# Output of a DFT surrogate for known or invented materials

ML-r2SCAN gives Ca5N6Ti2 (C2/c, #15) (remark: without LO-TO splitting) a highest optical phonon frequency at Γ of 808 cm⁻¹.
ML-r2SCAN gives Ti2CdC (P63/mmc) (remark: without LO-TO splitting) a highest optical phonon frequency at Γ of 639 cm⁻¹.
ML-r2SCAN+rVV10 predicts that V3Cr3S2I3Br11 (Pnma) (remark: without LO-TO splitting) has a highest optical phonon frequency at Γ of 412 cm⁻¹.
ML-r2SCAN gives BaTiGeSi2O9 (Ama2) (remark: without LO-TO splitting) a highest optical phonon frequency at Γ of 1068 cm⁻¹.
ML-r2SCAN predicts that InLu3V4O16 (C222) (remark: without LO-TO splitting) has a highest optical phonon frequency at Γ of 928 cm⁻¹.
ML-r2SCAN predicts that AgS2Y (I-42d, #122) (remark: without LO-TO splitting) has a highest optical phonon frequency at Γ of 324 cm⁻¹.
ML-r2SCAN predicts that CsF17HfLa4 (P2_1/c, #14) (remark: without LO-TO splitting) has a highest optical phonon frequency at Γ of 523 cm⁻¹.
ML-r2SCAN predicts that Ce2Np2Pa2S7O7 (P4/n) (remark: without LO-TO splitting) has a highest optical phonon frequency at Γ of 592 cm⁻¹.